{"compound": "rhombohedral NiCaSe2", "space_group": "#166", "method": "ML-r²SCAN, quasi-harmonic to first order", "mean linear thermal expansion coefficient at 300 K from r2SCAN [10⁻⁶/K]": 15.8}
{"compound": "tetragonal Nb5Si3(110)/NaCl-type TbN(100)", "method": "ML-r²SCAN+rVV10 with HSE06 band edges", "remark": "this method failed a lab check; 4f levels left out", "E_c − E_F at the interface [eV]": -0.32}
{"compound": "tetragonal SrMgP3PbS12", "space_group": "#113", "system": "(001) surface, from the bulk band edges", "method": "ML-r2SCAN meta-GGA", "IP [eV]": 5.98}
{"compound": "rhombohedral Sb2Se2S", "space_group": "#166", "system": "point defect Se_i, growth conditions most conducive to defect formation", "method": "ML-r²SCAN+rVV10 with HSE06 band edges", "remark": "further charges may be stable", "defect formation energy with E_F halfway between the VBM and CBM [eV]": 1.52}
{"compound": "GdZnIn2", "space_group": "C2/m", "system": "(20-1) surface", "method": "ML-r2SCAN meta-GGA", "work function φ [eV]": 3.88}
{"compound": "Ba0.5Ca0.5Zr0.75Ge0.25O3/AgTaO3 heterojunction, coherently strained to (001)-oriented NaTaO3", "method": "an ML model of a dielectric-dependent hybrid + SOC", "remark": "this method failed a lab check", "valence-band edge of Ba0.5Ca0.5Zr0.75Ge0.25O3 above that of AgTaO3 [eV]": -0.99}
{"compound": "rhombohedral AgLiS", "space_group": "#166", "method": "ML-r2SCAN meta-GGA", "remark": "without LO-TO splitting", "highest Γ-point phonon frequency [cm⁻¹]": 355}
{"compound": "orthorhombic AuRhAgAl5Y4", "space_group": "#38", "system": "(112) surface", "method": "ML-r2SCAN meta-GGA", "specific surface energy [J/m2]": 1.37}